# Properties predicted by machine learning for real and hypothetical materials (not simulated directly)

We ran ML-r²SCAN on Ca2Al2Sn (C2/c) and found that its reflectivity (450 nm) is 54.5 %.
When NaPWO4(SeO4) (I-4) is calculated with ML-r2SCAN shifted to the HSE06 gap + spin-orbit coupling, the estimated optical absorption onset relative to Eg is 0.141 eV.
We ran ML-r2SCAN+rVV10 on SnSb2O4 (C2/m) (at 300 K) and found that its wave-like tunneling share of κL in percent is 10.2.
When Gd2TaSi6Ni12Ru (I4/mmm) is calculated with ML-r²SCAN, the imaginary part of the interband dielectric function at 1.25 eV is 30.3.
When YIr2GeSi (R-3) is calculated with ML-r²SCAN, the C44 is 70.9 GPa.
When a (001)-oriented surface of La4Cu6MgS10 (P-1) (from the bulk band edges) is calculated with ML-r²SCAN, the conduction band minimum below the vacuum level is 3.42 eV.
When ZnGa2Se4 (I-4) is calculated with ML-r2SCAN+rVV10 and r2SCAN, the Fröhlich polaron constant α of conduction electrons is 0.40.
We ran ML-DD-r2SCANH with spin-orbit coupling on In3SbS6 (P-1) and found that its bandgap difference (lowest direct − fundamental, DD-r2SCANH) is 0.225 eV.